Properties predicted by machine learning for materials that may not exist (not calculations):

When the interface of Si with GaAs1−xPx (x = 0.75), pseudomorphic on Ge(110) is calculated with ML-HSE06 with spin–orbit coupling (remark: this method failed a lab check), the ΔE_c (second layer relative to the first layer) is 0.57 eV.
When Eu2In3O8 [P-1] is calculated with ML-HSE06, the estimated VBM–CBM gap is 0.35 eV.
When the 1L h-BN/Cd(0001) interface is calculated with ML-r²SCAN+rVV10 with HSE06 band edges (remark: this method failed a lab check), the electron Schottky barrier is 2.42 eV.
We ran ML-r2SCAN on Rb2KPaF8 [I-4m2] and found that its m_h* is 18.7 mₑ.
We ran ML-HSE06 with spin–orbit coupling on Si0.09375Ge0.90625/In0.3125Al0.6875As0.125P0.875 on Ge(110) (remark: this method failed a lab check) and found that its ΔE_c (second layer relative to the first layer) is 0.05 eV.
When Zr4Al2Ni3Pt [Cmmm] is calculated with ML-r2SCAN, the heat of formation is -0.66 eV atom⁻¹.
We ran ML-r²SCAN+rVV10 on Tl2Nb4O11 [C2/c] and found that its m_h* is 2.27 mₑ.
When a dilute Mn solute in Ag [Fm-3m] is calculated with ML-r2SCAN, the solution enthalpy referenced to the pure solute element is 0.21 eV.
When La2SbI2Cl7 [Cm] is calculated with ML-r²SCAN+rVV10, the incompressibility is 18.0 GPa.
We ran ML-r²SCAN+rVV10 with HSE06 band edges on the Sb(0001)/scheelite-type SrMoO4(112) interface and found that its electron Schottky barrier is 1.27 eV.
We ran ML-r²SCAN+rVV10 with HSE06 band edges on interstitial H in Mg3ZnTe4 [P-43m] (in the growth that favours it most) (remark: further charges may be stable) and found that its midgap formation energy is 1.92 eV.
When the PtBi/GaAs(100) contact is calculated with ML-r²SCAN with HSE06 band edges (remark: this method failed a lab check), the electron Schottky barrier is 0.76 eV.
We ran ML-r2SCAN on amorphous SiO2/HfO2 with an oxide layer of Nd (remark: a learned potential made the glass; this method failed a lab check; the HfO2 is largely crystalline) and found that its threshold voltage shift is -0.574 V.
We ran ML-r2SCAN on C5H4O3 [P21/c] (300 K) and found that its k_L (no isotope scattering) is 1.67 W m-1 K-1.
When the Ni5Ge3(100)/AlInN2(100) [wurtzite (11-20)] contact is calculated with ML-r²SCAN+rVV10 with HSE06 band edges (remark: this method failed a lab check), the electron Schottky barrier is 0.81 eV.
We ran ML-r2SCAN on ordered K0.5Li0.5C [C2/c] and found that its m_h* is 4.6 mₑ.